Surrogate-model predictions

[estimated hybrid DFT (HSE06)] monoclinic zirconium dioxide in P21/c, migration of the vanadium interstitial, q = +5: migration barrier = 2.02 eV
[ML-predicted HSE06] Al2O3 in C2/m, Nb migration by the interstitial mechanism, θ-phase, charge +5: rate-limiting migration barrier = 2.24 eV
[ML-estimated r2SCAN] zinc-blende CdTe, diffusing Sn interstitials with charge +4: rate-limiting migration barrier = 1.25 eV
[surrogate HSE06] HfO2 in Pca21, tellurium migration by the vacancy mechanism, polar orthorhombic, on O's site, paired with a vacancy of O, charge +2: activation energy for migration = 2.35 eV
[surrogate HSE06] Si in Fd-3m, Si-site Au with an adjacent Si vacancy in the +1 charge state, diamond-cubic: hopping barrier for long-range diffusion = 1.35 eV
[ML-predicted r2SCAN] In2O3, In-site Sr with an adjacent In vacancy in charge state -4, bixbyite: migration barrier = 2.39 eV
[ML-r2SCAN] hexagonal La2O3, Cl_O + V_O complex, q = +1: kinetic barrier to long-range diffusion = 2.62 eV
[surrogate r2SCAN] ZnSe, Fe interstitial in charge state 0, zinc-blende: rate-limiting migration barrier = 0.52 eV
[ML-HSE06] SiC in P63mc, Mo_int^+2, 4H: rate-limiting migration barrier = 3.26 eV
[ML-r2SCAN] Si3N4 in P63/m, migration of interstitial Cd, β-phase, charge +2: long-range migration barrier = 0.05 eV
[ML-estimated HSE06] LiTaO3 in R3c, interstitial S atom in the +2 charge state, rhombohedral: long-range migration barrier = 1.28 eV
[ML-estimated r2SCAN] Ga2O3, interstitially diffusing Nb in the +4 charge state, β-phase: migration barrier = 1.34 eV
[ML-r2SCAN] fcc Pt, Fe on the Pt site paired with a Pt vacancy: kinetic barrier to long-range diffusion = 1.29 eV
[surrogate r2SCAN] C in Fd-3m, interstitial Re diffusion, diamond-cubic, charge 0: migration energy = 3.13 eV
[surrogate r2SCAN] Ge in Fd-3m, migration of interstitial Ta, diamond-cubic, charge +1: long-range migration barrier = 1.56 eV
[ML-estimated HSE06] GaAs in F-43m, migration of interstitial Cr, zinc-blende, charge +2: migration barrier = 0.74 eV
[ML-estimated r2SCAN] BAs in F-43m, B-site Li with an adjacent B vacancy with charge -3, zinc-blende: migration enthalpy = 3.49 eV
[ML-predicted r2SCAN] cuprite Cu2O, Ag in interstitial configuration in the +1 charge state: kinetic barrier to long-range diffusion = 0.42 eV
[surrogate r2SCAN] BeO in P63mc, Pd(i) [+2], wurtzite: hopping barrier for long-range diffusion = 1.34 eV
[ML-estimated r2SCAN] TiC in Fm-3m, Zn_Ti with a neighbouring V_Ti, rock-salt: kinetic barrier to long-range diffusion = 4.79 eV
[surrogate HSE06] TiO2 in P42/mnm, +5 state of interstitial Ta atoms, rutile: migration barrier = 1.35 eV
[ML-HSE06] ZnTe in F-43m, F substituting Te and migrating via a Te vacancy [+1], zinc-blende: migration enthalpy = 1.99 eV
[surrogate r2SCAN] zinc-blende InP, vacancy-mediated C_P (V_P partner) with charge +2: activation energy for migration = 2.26 eV
[estimated r2SCAN] rock-salt ZrN, Pt on N moving with a neighbouring V_N: migration barrier = 3.88 eV
[ML-r2SCAN] HfZrO4, Fe interstitial in the 0 charge state, ordered ferroelectric: migration energy = 1.44 eV
[ML-predicted HSE06] cubic BN, 0 state of vacancy-mediated Se_N (V_N partner): long-range migration barrier = 7.73 eV
[ML-predicted DFT-HSE06] tetragonal tin(IV) oxide (SnO2) in P42/mnm, No. 136, vanadium interstitial migration, rutile, q=+5: migration barrier = 0.62 eV
[surrogate r2SCAN] ZnO in P63mc, interstitial Co atom carrying total charge +1, wurtzite: migration barrier = 0.63 eV
[ML-predicted r2SCAN] GeO2 in P42/mnm, interstitial carbon diffusion, rutile, charge 0: hopping barrier for long-range diffusion = 1.7 eV
[surrogate r2SCAN] AlAs in F-43m, vacancy-mediated phosphorus diffusion, zinc-blende, on As's site, paired with a vacancy of As, charge +3: long-range migration barrier = 2.11 eV
[surrogate r2SCAN] fcc Ag, vacancy-mediated N_Ag (V_Ag partner): migration energy = 0.61 eV
[surrogate r2SCAN] Y2O3, W_int [+4], bixbyite: long-range migration barrier = 2.24 eV